Surrogate-model predictions.

With ML-r²SCAN+rVV10 with HSE06 band edges, we obtain for CdF$_2$(111)/PrBr$_3$(10-10) (remark: 4f levels left out) a valence offset (film less substrate) of -2.17 eV.
Calculations on KLuS$_2$(10-14)/orthorhombic CsPbBr$_3$(010) with ML-r²SCAN+rVV10 with HSE06 band edges yield a valence offset (film less substrate) of -0.30 eV.
Calculations on P-4m2 AlInAs2(001) [zincblende (100)] covered by R-3m LiCoO2(10-14) with ML-r²SCAN+rVV10 with HSE06 band edges yield a valence offset (film less substrate) of -1.89 eV.
Calculations on SrHBr(001)/RuAs$_2$(101) with ML-r²SCAN+rVV10 with HSE06 band edges yield a valence offset (film less substrate) of -2.13 eV.
Calculations on I-42d MgGeAs2(001) on P63/mmc BN(0001) with ML-r²SCAN+rVV10 with HSE06 band edges yield a valence offset (film less substrate) of 1.68 eV.
Calculations on R-3m Sb2Te2Se(0001) on R-3c LaAlO3(10-14) with ML-r²SCAN+rVV10 with HSE06 band edges yield a valence offset (film less substrate) of 2.66 eV.
With ML-r²SCAN+rVV10 with HSE06 band edges, we obtain for ZnF$_2$(100)/ScAlO$_3$(100) a valence offset (film less substrate) of -1.41 eV.
With ML-r²SCAN+rVV10 with HSE06 band edges, we obtain for I-42d CuBS2(110) on P63mc CdSe(10-10) a valence offset (film less substrate) of 0.13 eV.
Calculations on SrO(100)/InF$_3$(10-14) with ML-r²SCAN+rVV10 with HSE06 band edges yield a valence offset (film less substrate) of 4.17 eV.
With ML-r²SCAN+rVV10 with HSE06 band edges, we obtain for CsHgF$_3$(110)/Sr$_3$BiN(110) a valence offset (film less substrate) of -2.40 eV.
With ML-r²SCAN+rVV10 with HSE06 band edges, we obtain for Fm-3m SrCl2(111) on Fd-3m La2Zr2O7(110) a valence offset (film less substrate) of -0.68 eV.
Calculations on I4/mcm AgAuF4(100) on Ibam SiSe2(110) with ML-r²SCAN+rVV10 with HSE06 band edges yield a valence offset (film less substrate) of -0.90 eV.